tungsten mononitride (0001) covered by SrPd5 (0001); ML-r2SCAN+rVV10 (remark: this method failed a lab check); work per unit area to separate the interface into two free surfaces: 5.37 J m⁻²
tetragonal hafnium oxide (101) covered by Y5Ge3 (0001); ML-r2SCAN+rVV10 (remark: this method failed a lab check); work per unit area to separate the interface into two free surfaces: 1.55 J m⁻²
C2/m CoGe(110) on P42/mnm TiO2(110), fit 2; ML-r2SCAN+rVV10 (remark: this method failed a lab check); work per unit area to separate the interface into two free surfaces: 1.09 J m⁻²
Fm-3m Au(111) on Pm-3m Ni3Ge(111); ML-r2SCAN+rVV10 (remark: this method failed a lab check); work per unit area to separate the interface into two free surfaces: 2.88 J m⁻²
LaMg2 (110) covered by nickel (100); ML-r2SCAN+rVV10 (remark: this method failed a lab check); work per unit area to separate the interface into two free surfaces: 3.26 J m⁻²
Fd-3m LaNi2(100) on Fm-3m Au(110); ML-r2SCAN+rVV10 (remark: this method failed a lab check); work per unit area to separate the interface into two free surfaces: 3.12 J m⁻²
copper gallium diselenide (101) covered by ZrGeTe4 (010); ML-r2SCAN+rVV10 (remark: this method failed a lab check); work per unit area to separate the interface into two free surfaces: 0.27 J m⁻²
zinc tin arsenide (110) covered by NaRhO2 (0001); ML-r2SCAN+rVV10 (remark: this method failed a lab check); work per unit area to separate the interface into two free surfaces: 0.70 J m⁻²
trigonal lanthanum oxide (01-11) covered by strontium (0001), fit 3; ML-r2SCAN+rVV10 (remark: this method failed a lab check); work per unit area to separate the interface into two free surfaces: 0.69 J m⁻²
barium stannate (110) covered by YbPd (110); ML-r2SCAN+rVV10 (remark: this method failed a lab check); work per unit area to separate the interface into two free surfaces: 2.55 J m⁻²
InGaP2 (112) [zincblende (110)] covered by cuprous oxide (110); ML-r2SCAN+rVV10 (remark: this method failed a lab check); work per unit area to separate the interface into two free surfaces: 1.46 J m⁻²
NbRuSb (110) covered by Ba3Nb2O8 (01-12); ML-r2SCAN+rVV10 (remark: this method failed a lab check); work per unit area to separate the interface into two free surfaces: 1.30 J m⁻²
MgPdF6 (11-20) covered by neodymium monoselenide (100), fit 3; ML-r2SCAN+rVV10 (remark: this method failed a lab check); work per unit area to separate the interface into two free surfaces: 5.11 J m⁻²
ScPtSb (110) covered by orthorhombic cesium lead bromide (010); ML-r2SCAN+rVV10 (remark: this method failed a lab check); work per unit area to separate the interface into two free surfaces: 0.91 J m⁻²
MnGa (001) covered by thallium hexachloroplatinate (110), fit 3; ML-r2SCAN+rVV10 (remark: this method failed a lab check); work per unit area to separate the interface into two free surfaces: 1.61 J m⁻²
Fm-3m Ir(111) on Pnma Cd2GeAs4(001); ML-r2SCAN+rVV10 (remark: this method failed a lab check); work per unit area to separate the interface into two free surfaces: 2.34 J m⁻²